Estimates, from a fitted model

# ML-estimated atomic volume [Å³]; ML-estimated heat of formation [eV/atom]; ML-estimated thermal conductivity [W/m·K]
CsHf2V3S12: 25.0 -1.21 1.61
C4H5O2N4P: 10.92 -0.21 2.43
VAgF7: 14.04 -2.22 1.47
Li2CrFeP2O9: 10.78 -2.45 3.50
Li2Cu2NiO6: 9.73 -1.18 4.18
GaLaP2: 22.4 -1.07 3.17
P2PdCoO7: 11.80 -1.97 5.1
Cs2TeS3O: 32.0 -0.92 0.51
PrB5ClO11: 13.30 -2.57 3.36
Cs2NaHoCl6: 30.8 -2.50 0.77
Cs6Zn2Cr3W2O20: 18.97 -2.12 1.20
Rb7Mn3FeS8: 29.1 -1.26 1.04
As4I2O3 (space group P-1, #2): 24.1 -0.71 1.50
NaCdIn2P2.7V0.3O12: 12.71 -2.30 2.46
AgSbPbSe3: 26.1 -0.31 0.353
PNH4Cl6: 18.66 -0.69 1.04
Fe6HoN6: 10.46 -0.43 10.2
AlH9C3: 10.14 -0.14 3.83
K3H2Se2NO7: 15.36 -1.25 0.85
SrVMnAs2O9: 13.22 -2.17 1.93
Mn3Hf2H12S7N4: 14.38 -0.72 1.98
Sm0.2Pr0.3Sr0.25Ca0.25MnO3: 11.30 -2.79 2.90
K2V2FeO7: 16.13 -2.28 2.23
YAg6Mo2NO9: 14.67 -1.33 0.64